Machine-learning estimates, not calculations

compound; method; remark; work of separation (WoS) [J m-2]
hexagonal Nb3Se4 (11-20)/tetragonal TaAs (001); surrogate r²SCAN+rVV10; -; 2.1
fcc Cu (100)/orthorhombic SrZrO3 (001); surrogate r²SCAN+rVV10; this method failed a lab check: work of separation; 1.2
cubic RuAl (110)/trigonal CaMg2N2 (0001); surrogate r²SCAN+rVV10; this method failed a lab check: work of separation; 1.6
rhombohedral Sb (0001)/monoclinic In2Ge2O7 (010); surrogate r²SCAN+rVV10; this method failed a lab check: work of separation; 0.6